Surrogate-model predictions

Calculations on P-43n Ag3PO4(100) on F-43m ZnTe(100) with ML-estimated r²SCAN+rVV10 yield a work of separation (WoS) of 1.1 J/m^2.